At the ML-r2SCAN level, Al on Ge's site in Ge [Fd-3m] (remark: further charges may be stable) shows an E(0/-) - E_VBM of 0.04 eV.
At the ML-HSE06 level, substitutional lithium on the lead site in Cs3Ba2Pb3N3O17 [P-1] (remark: further charges may be stable) shows an E(0/-) - E_VBM of 1.43 eV.
According to ML-r²SCAN with HSE06 band edges, substitutional sodium on the potassium site in KPrSnTe3 [P3m1] (remark: further charges may be stable; 4f levels left out) has an E(0/-) - E_VBM of 1.10 eV.
According to ML-r²SCAN with HSE06 band edges, substitutional gallium on the magnesium site in SrYMgTaO6 [Pc] (remark: further charges may be stable) has an E(0/-) - E_VBM of 5.19 eV.